Estimates, from a fitted model

# ML-estimated Young's modulus [gigapascals]; ML-estimated bulk modulus K [GPa]; ML-estimated shear modulus [gigapascals]; ML-estimated enthalpy of formation [eV/atom]
HgO3Zr: 141 160 53 -2.42
K2S0.77Se0.23: 25.7 20.7 9.9 -1.33
BiC4Hf4Zr: 280 175 116 -0.96
Al5CaNi4: 169 116 66 -0.54
Ta2.2Ti0.8Al0.81C2: 343 226 143 -0.74
Hf3N2Ta3V2: 248 208 95 -0.80
TiC0.686N0.294: 488 257 202 -1.26
BaSm2Al2O7: 239 157 99 -3.63
Ti0.73Ta0.27C: 503 269 212 -0.96
FOZr3: 190 154 75 -2.25
BaGa6: 81 54 32.6 -0.32
Ti0.36Ta0.43V0.21C0.95N0.05: 499 286 210 -0.81
Ta0.9Te0.1: 195 180 71 -0.12
Ti0.96In0.04: 120 105 46.0 -0.05
CrGa5HfTaTiZr: 201 135 80 -0.48
ordered Hf2Zr0.5Ti0.5N2: 319 210 129 -1.63